# Neural-network predictions (not calculations)

ML-r²SCAN predicts that cubic Rh3CdN [Pm-3m, no. 221] has an interband ε2 at 1 eV of 33.7.
ML-r²SCAN predicts that hexagonal Hf2ZrSc4Ge5Pt3 [P-6m2, no. 187] has an interband ε2 at 1 eV of 23.0.
ML-r²SCAN gives HfZrNb6Al2Fe6 [Cmme] an interband ε2 at 1 eV of 47.1.
ML-r²SCAN gives tetragonal V3Ni12Zn [P4/mmm, no. 123] an interband ε2 at 1 eV of 63.
ML-r²SCAN gives tetragonal Pt7HgSn2 [I4/mmm, no. 139] an interband ε2 at 1 eV of 44.9.
ML-r²SCAN predicts that Nb2As [P4/nmm] has an interband ε2 at 1 eV of 41.2.
ML-r²SCAN predicts that triclinic CaZn4Al2 [P-1, no. 2] has an interband ε2 at 1 eV of 49.3.
ML-r²SCAN gives cubic ordered ScTe0.25S0.75 [Pm-3m, no. 221] an interband ε2 at 1 eV of 8.1.
ML-r²SCAN gives Y2NpAg6Au12Se3 [I-4m2] an interband ε2 at 1 eV of 38.4.
ML-r²SCAN gives tetragonal Au2Pd [P4/n, no. 85] an interband ε2 at 1 eV of 24.7.
ML-r²SCAN gives orthorhombic Sr3Ag4Si4 [Immm, no. 71] an interband ε2 at 1 eV of 19.4.
ML-r²SCAN predicts that Ca2RhRu [P21/m] has an interband ε2 at 1 eV of 16.2.